Compound  Space group  Theory  Result
triclinic Bi4Ta2O11(102) slab  P-1  ML-r²SCAN+rVV10  valence band maximum below the vacuum level 5.69 eV
orthorhombic Pt2AgTl8  Immm  ML-r²SCAN  plasma energy 4.19 eV